According to ML-DFT-r2SCAN, Ba2GeIr5Sr3 (P-6m2) has a stiffness coefficient c12 of 62 GPa. According to ML-r²SCAN+rVV10, Cu2Se4Y (I-42m) has a stiffness coefficient c12 of 49 GPa. At the ML-DFT-r2SCAN level, Pb3Rh8Sc6 (P4/mmm) shows a stiffness coefficient c12 of 86 GPa. According to ML-DFT-r2SCAN, CSb2Ti4 (Pbam) has a stiffness coefficient c12 of 74 GPa. At the ML-r²SCAN+rVV10 level, CoSiTe (Pbca) shows a stiffness coefficient c12 of 58 GPa. According to ML-r²SCAN+U, AgCu3Mn4O12 (Im-3) has a stiffness coefficient c12 of 144 GPa. According to ML-r²SCAN+rVV10, C2H7S4O5PZn (P21/c) has a stiffness coefficient c12 of 11 GPa. According to ML-DFT-r2SCAN, Ir3Rh7S9Sc (C2/m) has a stiffness coefficient c12 of 121 GPa. According to ML-DFT-r2SCAN, Ba3O9S2Ta (P63/mmc) has a stiffness coefficient c12 of 59 GPa. According to ML-DFT-r2SCAN, Ga11LaRh (C2/m) has a stiffness coefficient c12 of 59 GPa. According to ML-r²SCAN+U, CaAl2O4 (Pmmn) has a stiffness coefficient c12 of 87 GPa. At the ML-DFT-r2SCAN level, FeGeMg4RuSi2 (I4/mmm) shows a stiffness coefficient c12 of 49 GPa. At the ML-r²SCAN+rVV10 and r²SCAN level, Cs2TeSe2 (Cmc21) shows a stiffness coefficient c12 of 12 GPa. At the ML-DFT-r2SCAN level, Ba16Y8MgZn (R3m) shows a stiffness coefficient c12 of 8 GPa. According to ML-DFT-r2SCAN, Ca3Cu2Ge3PtZn3 (F-43m) has a stiffness coefficient c12 of 59 GPa. At the ML-DFT-r2SCAN level, NbPd4Sc4 (I4/mmm) shows a stiffness coefficient c12 of 91 GPa. At the ML-r²SCAN+rVV10 level, C12H12Br2CuGe2 (P-1) shows a stiffness coefficient c12 of 10 GPa. At the ML-DFT-r2SCAN level, NiPd5Ti6 (C2/m) shows a stiffness coefficient c12 of 129 GPa. According to ML-DFT-r2SCAN, NaSb2Te28Ti14 (R-3m) has a stiffness coefficient c12 of 19 GPa. According to ML-DFT-r2SCAN, Ge3PbRh (I4mm) has a stiffness coefficient c12 of 69 GPa. According to ML-DFT-r2SCAN, Ge2Mn3Zr (P63/mmc) has a stiffness coefficient c12 of 69 GPa. According to ML-DFT-r2SCAN, Al4Co4Ga4IrPt3 (Pmmm) has a stiffness coefficient c12 of 144 GPa. According to ML-r²SCAN+rVV10, As8Cd4GeSi2Sn (P21/m) has a stiffness coefficient c12 of 43 GPa. According to ML-r²SCAN+U, Zn3(PO4)2 (P-1) has a stiffness coefficient c12 of 57 GPa. According to ML-DFT-r2SCAN, Ag3TiTm2 (P4mm) has a stiffness coefficient c12 of 75 GPa. At the ML-r²SCAN and HSE06 level, GaRuSbS6 (P1) shows a stiffness coefficient c12 of 33 GPa. At the ML-DFT-r2SCAN level, Cu3MnSc2 (R-3m) shows a stiffness coefficient c12 of 67 GPa. According to ML-DFT-r2SCAN, Ba2MgAg3La4 (P-4m2) has a stiffness coefficient c12 of 21 GPa. According to ML-r²SCAN+rVV10, C5H4NZr (Fdd2) has a stiffness coefficient c12 of 21 GPa. According to ML-DFT-r2SCAN, C4CaRh4Sr (Fddd) has a stiffness coefficient c12 of 120 GPa. At the ML-DFT-r2SCAN level, Ag3AuNa2 (P63/mmc) shows a stiffness coefficient c12 of 45 GPa. According to ML-DFT-r2SCAN, Mo5Ti4 (P41212) has a stiffness coefficient c12 of 148 GPa.